Rough figures, taken from calculations and perturbed at random.

The approximate LDA (VASP, on a learned potential's structure, mesh ang: 32) value of the mean segregation energy ΔE_seg per point defect for the B-doped Rh Σ5(310) GB (interstitial site 1) is -1.4 eV.
With exchange and correlation described by approximate r²SCAN (Ansatz, relaxing), the mean segregation energy ΔE_seg per point defect for a Σ11(113) grain boundary in rhodium with sulfur replacing the host atom at the most spacious site is about -0.8 eV.
Approximate r2SCAN three-dimensional diffusion barrier (upper limit) for In migration by the vacancy mechanism in TiO2 (I41/amd, anatase, on Ti's site, paired with a vacancy of Ti, charge -5) (remark: The guest and the vacancy have formal charges of one sign, so they may repel, and be kept together only by the definition): about 2.44 eV.
Density functional theory with approximate r2SCAN puts the Eb(sol–vac) (attraction positive) for V_Rh-mediated Mn_Rh diffusion in metallic rhodium (Fm-3m, fcc) at about 0.01 eV.
At the approximate r2SCAN level, the lowest obtained energy ΔE_min at 4.77 Å defect spacing and charge +1, measured from the closest-pair configuration for the V_O-Lu_Hf associate in monoclinic hafnium dioxide is about 0.26 eV.
As for Ga on Sn's site next to Y on Sn's site in α-SnO (P4/nmm), the binding energy Eb for neutral defects (positive means attraction) with approximate HSE06 comes out at 1.12 eV.
